Within ML-r²SCAN, amorphous Co33Fe39Y28 (remark: a learned potential made the glass) is found to have a per-atom formation energy of 0.1 eV atom⁻¹.

Within ML-r2SCAN+rVV10, amorphous Ti80B20 oxide (remark: a learned potential made the glass) is found to have a per-atom formation energy of -3.1 eV atom⁻¹.